Properties predicted by machine learning for real and hypothetical materials (not simulated directly):

When 1L WSSe (S side down) in contact with Zn (10-10) is calculated with ML-r²SCAN+rVV10, the unrelaxed work of separation is 0.4 J/m².

We ran ML-r²SCAN on melt-quenched amorphous P-La-O (cation ratio P:La = 71:29) (remark: a learned potential made the glass) and found that its static dielectric constant is 9.

When Se2SbRe (R-3m) is calculated with ML-HSE06, the predicted band gap is 0.0 eV.

When CaF2 (111)/MgGeAs2 (110) is calculated with ML-r²SCAN+rVV10 with HSE06 band edges, the valence offset (film less substrate) is -5.5 eV.

When R3m GeTe(11-20) on F-43m InP(110) is calculated with ML-r²SCAN+rVV10 (remark: this method failed a lab check), the work of separation is 0.8 J/m².

When the (110) face of SrMg2Au4 (I4/mmm) is calculated with ML-r²SCAN, the surface energy is 0.8 J/m2.

When Sc2Te5SiB2 (P4/mbm) is calculated with ML-r²SCAN, the resistivity at 300 K is 76 μΩ cm.

When substitutional Ni on the Ga site in Ag2InGaTe4 (I-4) is calculated with ML-r²SCAN+rVV10 with HSE06 band edges (remark: further charges may be stable), the transition level above valence band (0/-1) is 0.3 eV.

We ran ML-r²SCAN with HSE06 band edges on AlN (000-1) contacted by MgGa2 (remark: this method failed a lab check) and found that its electron barrier is 1.6 eV.

We ran ML-r²SCAN on a dilute Zr solute in Pt (Fm-3m) and found that its heat of solution from its element is -4.4 eV.

We ran ML-r²SCAN with hybrid band edges on the Al0.9Sn0.1O1.13N0.28/GaAs heterojunction (remark: a learned potential made the glass; this method failed a lab check) and found that its electron barrier is 1.0 eV.

When ZrMn4B12O24 (P21/m) is calculated with ML-HSE06, the electronic permittivity is 3.1.

We ran ML-r²SCAN with HSE06 band edges on diamond (111) contacted by CrB (remark: this method failed a lab check) and found that its electron barrier is 4.3 eV.

When Cd0.4375Mg0.5625Se/InAs0.375P0.625 on In0.8125Al0.1875P(001) is calculated with ML-HSE06 + spin-orbit coupling (remark: this method failed a lab check), the hole barrier from the first layer into the second is -1.1 eV.

We ran ML-r²SCAN on TaClO5 (Pm) and found that its predicted band gap is 3.3 eV.

When Ba4ZnIn2 (I4/mmm) is calculated with ML-r²SCAN, the plasma frequency is 2.6 eV.